At the ML-DFT (r2SCAN) level, an amorphous SiO₂/HfO₂ gate stack with 75% Ra–25% Dy oxide dipole layer (remark: a learned potential made the glass; this method failed a lab check; the HfO2 is largely crystalline) shows a threshold voltage shift of -0.944 V.
According to ML-DFT (r2SCAN), Cr2Ga2Fe2GeSi (space group P-4m2) has a modulus of rigidity (G) of 59 GPa.
According to ML-r²SCAN+rVV10, monoclinic ZrSe₃ (001) with a cubic ZnSe (110) overlayer (remark: this method failed a lab check) has an interface separation energy of 0.24 J/m².
At the ML-hybrid DFT (HSE06) level, PbMn₂Br₆ (space group C2/m) shows a predicted Eg of 3.94 eV.
At the ML-r²SCAN+rVV10 with HSE06 band edges level, single-layer MoTe₂ contacted by Bi (011̄2) (remark: this method failed a lab check) shows an electron barrier height of 0.51 eV.
At the ML-r²SCAN+rVV10 level, CsNi2Se3 (space group R-3m) shows an average electron effective mass of 0.50 m_e.
According to ML-HSE06+SOC, Hg0.5625Cd0.4375Te/InSb on InP(001) (remark: this method failed a lab check) has a CBM of InSb relative to Hg₀.₅₆₂₅Cd₀.₄₃₇₅Te of 0.23 eV.
According to ML-DFT (r2SCAN), La3Zn4Ga3Si2Ir4 (space group P-4m2) has a modulus of rigidity (G) of 34.8 GPa.